| compound | theory | remark | formation energy per atom [eV atom⁻¹] |
|---|---|---|---|
| melt-quenched amorphous Si0.54Sr0.29Ta0.17O1.664N0.088 | ML-r2SCAN | a learned potential made the glass | -2.96 |
| melt-quenched amorphous As58Sb42 | ML-r2SCAN+D3 | a learned potential made the glass | 0.01 |
| melt-quenched amorphous 49SiO2·38SrO·13TiO2 | ML-r2SCAN | a learned potential made the glass | -3.14 |
| melt-quenched amorphous 41.2SrO·33.8SiO2·15.6Ta2O5·9.4Al2O3 | ML-r2SCAN | a learned potential made the glass | -3.14 |
| melt-quenched amorphous 56SiO2·27.3Al2O3·6Sc2O3·10.7MgO | ML-r2SCAN | a learned potential made the glass | -3.06 |
| amorphous Ge21Sb79 | ML-r2SCAN+D3 | a learned potential made the glass | 0.01 |
| amorphous Sb14Ga7Ge6Te73 | ML-r2SCAN+D3 | a learned potential made the glass | -0.01 |
| amorphous As8Sb18Se74 | ML-r2SCAN+D3 | a learned potential made the glass | -0.03 |
| melt-quenched amorphous 58.4MgO·24.2La2O3·9.9SrO·7.5TiO2 | ML-r2SCAN | a learned potential made the glass | -3.11 |
| melt-quenched amorphous Si0.57Al0.43O0.911N0.583 | ML-r2SCAN | a learned potential made the glass | -2.19 |
| amorphous Sb64Al31Ti5 oxide | ML-r2SCAN | a learned potential made the glass | -2.21 |
| melt-quenched amorphous Mg0.51Ga0.46Ti0.03O0.916N0.229 | ML-r2SCAN | a learned potential made the glass | -2.15 |
| melt-quenched amorphous Te0.96Y0.04O1.053N0.618 | ML-r2SCAN | a learned potential made the glass | -1.05 |
| amorphous S76Al13Ta11 oxide | ML-r2SCAN | a learned potential made the glass | -2.30 |
| melt-quenched amorphous Si0.51Y0.39Ti0.1O0.999N0.538 | ML-r2SCAN | a learned potential made the glass | -2.60 |
| melt-quenched amorphous Si0.47Y0.41Al0.12O1.417N0.212 | ML-r2SCAN | a learned potential made the glass | -3.06 |
| amorphous In14Se64Te22 | ML-r2SCAN+D3 | a learned potential made the glass | -0.14 |
| melt-quenched amorphous Ge12As33Te51S4 | ML-r2SCAN+D3 | a learned potential made the glass | 0.08 |
| melt-quenched amorphous Ge47Te7S46 | ML-r2SCAN+D3 | a learned potential made the glass | -0.15 |
| melt-quenched amorphous Al23Te77 | ML-r2SCAN+D3 | a learned potential made the glass | -0.15 |
| melt-quenched amorphous Al0.86La0.14O1.11N0.26 | ML-r2SCAN | a learned potential made the glass | -2.81 |
| amorphous Sb11As7Si3Se79 | ML-r2SCAN+D3 | a learned potential made the glass | -0.03 |
| melt-quenched amorphous Si0.91Mg0.09O1.586N0.216 | ML-r2SCAN | a learned potential made the glass | -2.64 |
| melt-quenched amorphous 58.2La2O3·36.1SiO2·5.7Ta2O5 | ML-r2SCAN | a learned potential made the glass | -3.47 |
| amorphous Si98Al2 oxide | ML-r2SCAN | a learned potential made the glass | -2.91 |
| amorphous Si19Ge25S56 | ML-r2SCAN+D3 | a learned potential made the glass | -0.38 |
| melt-quenched amorphous 33.3Al2O3·25.4Y2O3·41.3SiO2 | ML-r2SCAN | a learned potential made the glass | -3.31 |
| melt-quenched amorphous Si0.56Ta0.32Al0.12O1.351N0.5 | ML-r2SCAN | a learned potential made the glass | -2.34 |
| melt-quenched amorphous Ga16Si36S48 | ML-r2SCAN+D3 | a learned potential made the glass | -0.40 |
| melt-quenched amorphous Ge21Si19Sb32Te28 | ML-r2SCAN+D3 | a learned potential made the glass | 0.07 |
| amorphous Al38Si36Ta26 oxide | ML-r2SCAN | a learned potential made the glass | -2.98 |
| melt-quenched amorphous Si0.5Al0.44Sr0.06O1.36N0.24 | ML-r2SCAN | a learned potential made the glass | -2.71 |